## C₆H₄CsClO₃ (space group P1̄, no. 2), vacancy on the cesium sublattice (V_Cs)
ML-r2SCAN+rVV10 with HSE06 band edges results
remark: further charges may be stable
acceptor ionization energy (0/-): 1.50 eV

## NaMg(CO₃)(OH) (space group Pmn2₁, no. 31), substitutional nitrogen on the oxygen site (N_O)
ML-r2SCAN with HSE06 band edges results
remark: further charges may be stable
acceptor ionization energy (0/-): 2.88 eV

## AlZn₂InSeS₄ (space group C2/c, no. 15), vacancy on the indium sublattice (V_In)
ML-DD-RSH-CAM results
remark: further charges may be stable
acceptor ionization energy (0/-): 1.37 eV

## WSeS (tungsten sulfide selenide) (space group P3̄m1, no. 164), substitutional arsenic on the tungsten site (As_W)
ML-HSE06 hybrid DFT results
remark: further charges may be stable
acceptor ionization energy (0/-): 0.58 eV